| crystal | symmetry | system | method | remark | result |
|---|---|---|---|---|---|
| Bi2YRb3S6 | Cm | - | ML-r2SCAN + SOC | - | r2SCAN gap with the coupling 1.69 eV |
| Al6IrRh5 | Cmmm | - | ML-DFT-r2SCAN | - | states at Fermi level with spin-orbit coupling 0.247 per eV per atom |
| Sr2Pr2GeO7 | P-42_1m | - | ML-DFT-r2SCAN | - | vibrational free energy (100 K) 52.4 meV/atom |
| Al8Cu4Au | I4/mmm | - | ML-DFT-r2SCAN | - | interband ε2 (2 eV) 36.5 |
| WTa2EuS6 | Amm2 | tantalum vacancy (V_Ta), defect formation energy minimized over growth conditions | ML-r2SCAN+rVV10 with HSE06 band edges | further charges may be stable | formation energy with Fermi level at valence band top (charge +1) 2.65 eV |
| HfZnCoGe2Ru | P2/m | - | ML-DFT-r2SCAN | - | states at the Fermi level 0.410 per eV per atom |
| In2VAsSe7 | I-4 | - | ML-r2SCAN+rVV10 and r2SCAN | - | largest longitudinal e 0.43 C/m² |
| PdNi2Se4 | Fd-3m | - | ML-DFT-r2SCAN | - | spin polarisation at Fermi level 25 % |
| amorphous Ta53Ti23Sr16Cr8 oxide | - | - | ML-r2SCAN with HSE06's shift | a learned potential made the glass; this method failed a lab check | refractive index at 633 nm 2.087 |
| PdTiLi | P4/nmm | - | ML-DFT-r2SCAN | - | interband ε2 (3 eV) 10.8 |
| Zr5PS4 | Immm | - | ML-r2SCAN+rVV10 | - | daylight through a 10 nm film 44.2 % |
| P16H14CaN2O4(110) slab | C2/c | - | ML-r2SCAN+rVV10 | - | predicted gap at face 2.62 eV |